Predictions of a model fitted to DFT for possibly hypothetical materials (not calculations).

Q: What does ML-r2SCAN+rVV10 with HSE06 band edges give for Bi(0001) bonded to BP(110)?
A: The n-type SBH is 1.09 eV.

Task: estimate the ML-r2SCAN+rVV10 result for amorphous Hf39Y36Si13Zr12 oxynitride with 49% N (remark: a learned potential made the glass).
Answer: Young modulus 134 GPa

Q: What does ML-r2SCAN+rVV10 give for bilayer NiHfTe₄ (remark: this method failed a lab check)?
A: The W_sep is 0.372 J/m².

Task: estimate the ML-r2SCAN+D3 result for a-Ge₆As₅₄Sb₁₉Se₂₁ (at.%) (remark: a learned potential made the glass).
Answer: formation energy per atom 0.03 eV/atom